All values below are estimates from a machine-learned model of what the named method would give, not calculations or measurements. Some random noise has been added.

Within the ML-HSE06 approximation, the binding energy of the added interstitial for the defect in Ge made by adding one Pt atom in an interstitial position to a vacancy whose nearest neighbours include three Zn (remark: all defects neutral) takes the value about 2.58 eV.
The ML-HSE06 prediction for the pair binding strength (energy by which the neutral pair lies below its separate neutral constituents) of a single P atom replacing Si directly beside substitutional Li on the Si site in Si (Fd-3m) is about 2.51 eV.
Using ML-HSE06, we find that the trap binding energy (last interstitial only, all species neutral, positive if trapped) for an interstitial B atom bound to the vacancy-centred Si4V cluster in Ge is 6.8 eV.
Our ML-HSE06 estimate of the defect-pair binding energy (all species neutral, positive for attraction) for the nearest-neighbour configuration of the Hf_i defect and Se at a site normally held by Ge in Ge is 1.5 eV.
Result for Na at a site normally held by Ge directly beside the Na_i defect in Ge, ML-HSE06 level, binding energy (cost of moving the two defects far apart, all species neutral): about 1.6 eV.
When the Sn-on-Ge substitution as a nearest neighbour of the Cu interstitial in SiGe, ordered as zinc blende (the real alloy is random) (remark: all defects neutral) is treated with ML-HSE06, the defect-pair binding energy is 0.16 eV.
Turning to the nearest-neighbour configuration of the Ti interstitial and the Zr-on-Si substitution in silicon, the ML-HSE06 neutral-pair binding energy (positive when the pair is more stable than its separate neutral parts) amounts to about 0.80 eV.
At the ML-HSE06 level, the complex binding energy (sum of the two neutral formation energies minus that of the neutral pair) for the Si-on-Ge substitution adjacent to N substituting for Ge in germanium is about 0.42 eV.
For the Si3PV complex in germanium, the total binding energy (fully separated minus clustered, neutral charge states throughout) at the ML-HSE06 level of theory is 1.5 eV.
Note on SiGe (F-43m) with an extra Fe atom between lattice sites sitting right next to substitutional H on the Si site: binding energy (drop in energy from two distant neutral defects to one neutral pair) with ML-HSE06 is 2.78 eV.
Question: For a complex of Re substituting for Ge and Zr at an interstitial site at nearest-neighbour separation in SiGe, ordered as zinc blende (the real alloy is random), what is the neutral binding energy (referenced to the two isolated neutral defects, positive if pairing is favoured) in ML-HSE06? Answer: 1.8 eV.
ML-HSE06 neutral-state binding energy for a complex of interstitial Ag and a single vanadium atom replacing Ge at nearest-neighbour separation in SiGe, ordered as zinc blende (the real alloy is random): 1.9 eV.
